ML-r²SCAN+rVV10 gives Ba2TiO4 (space group No. 11) a zero-point energy (ZPE) of 54.3 meV/atom.
ML-r²SCAN predicts that MgIr3Al7 (space group No. 167) has a zero-point energy (ZPE) of 43.8 meV/atom.
ML-r²SCAN+rVV10 gives SrLaCuSe2S (space group No. 63) a zero-point energy (ZPE) of 25.1 meV/atom.
ML-r²SCAN gives Hf3GaN (space group No. 63) a zero-point energy (ZPE) of 39.4 meV/atom.
ML-r²SCAN predicts that ZnSi2O5 (space group P2/c) has a zero-point energy (ZPE) of 94 meV/atom.
ML-r²SCAN+rVV10 gives Nb2Se3 (space group No. 12) a zero-point energy (ZPE) of 32.0 meV/atom.
ML-r²SCAN predicts that Ba3MgPbO6 (space group No. 167) has a zero-point energy (ZPE) of 46.2 meV/atom.
ML-r²SCAN gives BaTe2O6 (space group No. 63) a zero-point energy (ZPE) of 62.7 meV/atom.
ML-r²SCAN+rVV10 predicts that Ag2CoAlSe4 (space group No. 82) has a zero-point energy (ZPE) of 28.6 meV/atom.
ML-r²SCAN gives MgPd3Ga7 (space group No. 167) a zero-point energy (ZPE) of 26.1 meV/atom.
ML-r²SCAN predicts that YAuCu (space group P63mc) has a zero-point energy (ZPE) of 20.8 meV/atom.
ML-r²SCAN+rVV10 predicts that AgAlSnSe4 (space group No. 82) has a zero-point energy (ZPE) of 29.1 meV/atom.
ML-r²SCAN predicts that Ca4P2S7 (space group No. 15) has a zero-point energy (ZPE) of 42.1 meV/atom.
ML-r²SCAN+rVV10 gives Ba3YScS6 (space group No. 167) a zero-point energy (ZPE) of 32.4 meV/atom.
ML-r²SCAN predicts that TiGaCr4S8 (space group No. 216) has a zero-point energy (ZPE) of 45.4 meV/atom.
ML-r²SCAN gives RaY2O4 (space group No. 62) a zero-point energy (ZPE) of 50.1 meV/atom.
ML-r²SCAN predicts that Sc5CaTe4 (space group No. 87) has a zero-point energy (ZPE) of 25.6 meV/atom.
ML-r²SCAN+U predicts that CuFe3O6 (space group Cmmm) has a zero-point energy (ZPE) of 66.4 meV/atom.
ML-r²SCAN+rVV10 gives Ba3GeS5 (space group No. 140) a zero-point energy (ZPE) of 30.7 meV/atom.
ML-r²SCAN predicts that YInCr4Te8 (space group No. 216) has a zero-point energy (ZPE) of 23.5 meV/atom.
ML-r²SCAN+rVV10 predicts that ZnH2Cl2 (space group No. 131) has a zero-point energy (ZPE) of 101 meV/atom.
ML-r²SCAN+rVV10 gives NaAlSnS4 (space group No. 98) a zero-point energy (ZPE) of 41.5 meV/atom.
ML-r²SCAN gives Cs6Na2Ag2W6O23 (space group P-1) a zero-point energy (ZPE) of 57.0 meV/atom.
ML-r²SCAN gives SrBeN2 (space group No. 12) a zero-point energy (ZPE) of 83 meV/atom.
ML-r²SCAN predicts that Ho3RhAs7 (space group Cmcm) has a zero-point energy (ZPE) of 26.3 meV/atom.
ML-r²SCAN predicts that Ho(SO3)Cl (space group No. 107) has a zero-point energy (ZPE) of 67.8 meV/atom.
ML-r²SCAN predicts that NaAgO (space group I4/mmm) has a zero-point energy (ZPE) of 44.3 meV/atom.
ML-r²SCAN predicts that MgRuF6 (space group No. 148) has a zero-point energy (ZPE) of 57.8 meV/atom.
ML-r²SCAN+U predicts that Al3MnGa5O14 (space group No. 150) has a zero-point energy (ZPE) of 81 meV/atom.
ML-r²SCAN predicts that MnSbPoO6 (space group Cc) has a zero-point energy (ZPE) of 65.3 meV/atom.
ML-r²SCAN gives BiGdO3 (space group C2/c) a zero-point energy (ZPE) of 49.7 meV/atom.
ML-r²SCAN gives Ba2Zn2AsPO (space group No. 8) a zero-point energy (ZPE) of 30.0 meV/atom.